Machine-learning estimates, not calculations

{"formula": "cubic Ni3Si (110)/hexagonal SrAs (10-10) stack", "xc": "surrogate r2SCAN+rVV10", "remark": "this method failed a lab check: work of separation", "work of separation [J/m²]": 2.63}
{"formula": "Cmcm KCuO2(010) on Fm-3m Rb2O(111)", "xc": "surrogate r2SCAN+rVV10", "work of separation [J/m²]": 0.6}
{"formula": "cubic DyH2 (111)/rhombohedral RbPrSe2 (10-14) stack", "xc": "surrogate r2SCAN+rVV10", "remark": "this method failed a lab check: work of separation", "work of separation [J/m²]": 0.69}
{"formula": "cubic Co2FeAl (100)/rhombohedral KDyS2 (0001) stack", "xc": "surrogate r2SCAN+rVV10", "remark": "this method failed a lab check: work of separation", "work of separation [J/m²]": 0.33}
{"formula": "Os(0001) on Si3N4(0001) (β-silicon nitride structure)", "xc": "surrogate r2SCAN+rVV10", "remark": "this method failed its lab check", "work of separation [J/m²]": 2.86}
{"formula": "Fm-3m Pd(110) on Cmce Ga(001)", "xc": "surrogate r2SCAN+rVV10", "work of separation [J/m²]": 4.06}
{"formula": "Fm-3m Ca(110) on I4/mcm Ta2B(101)", "xc": "surrogate r2SCAN+rVV10", "work of separation [J/m²]": 2.21}
{"formula": "I41/a CaWO4(001) on R-3m Bi2Te3(0001)", "xc": "surrogate r2SCAN+rVV10", "work of separation [J/m²]": 0.25}